OsSrF6 [R-3, #148] | ML-r²SCAN shifted to the HSE06 gap | long-wavelength index of refraction 1.545